Ti4Mn2CrGaPd in P4/mmm by ML-r2SCAN -> shear modulus 71 GPa
La3V2SiB3Se13 in R3, No. 146, H at an interstitial site by an ML model of the study of a defect (r²SCAN+rVV10, against HSE06's band edges) (remark: further charges may be stable) -> defect's formation energy in mid-gap, under the growth that favours it 1.11 eV
InCdMnSiSe4 in I-4, (100) surface by ML-r2SCAN -> surface energy 0.34 J/m2
Rb2MgPaSe4 in P31, (10-10) surface by ML-r²SCAN+rVV10 -> ionization energy 2.64 eV
PbSiS4 in I-4, No. 82 by ML-r2SCAN -> mean lattice thermal conductivity with one isotope of each element at 300 K by the Boltzmann equation in r2SCAN 1.68 W/(m K)
ZnBeTe2 in Pmc21, neutral Te vacancy, Te-rich by ML-r²SCAN+rVV10 -> defect formation energy 3.32 eV
Ra10Ga6Bi4O13 in P21/m by ML-HSE06 -> estimated band gap 1.14 eV
CePt4Zn in Cmmm, No. 65, (010) slab by ML-RPBE -> adsorption energy of OH by RPBE -0.87 eV
non-crystalline Ga0.69Si0.31O1.655 by ML-r²SCAN+rVV10 (remark: a learned potential made the glass) -> formation energy -2.30 eV/atom
P6/mmm SrAg5(10-10) on Cmcm InVO4(011) by ML-r²SCAN+rVV10 with HSE06 band edges (remark: this method failed a lab check) -> electron barrier 0.90 eV
AlAsSb (87.5% Sb)/InAs heterojunction, (001) orientation, at the in-plane lattice constant of In0.1875Ga0.8125P by ML-HSE06+SOC (remark: this method failed a lab check) -> electron barrier from the first layer into the second -0.37 eV
Ti3MoGe2 in P-6m2, Ge and Ti on each other's sites, charge: 0 by ML-r2SCAN -> energy to exchange two nearby atoms 2.58 eV